According to ML-r2SCAN, glassy Sn0.78Si0.14Ge0.08O2 (remark: a learned potential made the glass) has an ε(0) of 12.7. According to ML-r2SCAN, glassy Sn0.4Zn0.38Ge0.15Ga0.07O1.585 (remark: a learned potential made the glass) has an ε(0) of 13.4.